Cu11La3 (Immm) / ML-DFT-r2SCAN / 550 nm reflectance 54.9 %
Sn2U2Sc (P4/mbm) / ML-DFT-r2SCAN / 650 nm reflectance 49.3 %
MoMgO4 (P2/c) / ML-DFT-r2SCAN / D_calc 4.69 g cm⁻³
CaZrAl2O6 (R-3c) / ML-DFT-r2SCAN / index of refraction (n) 1.85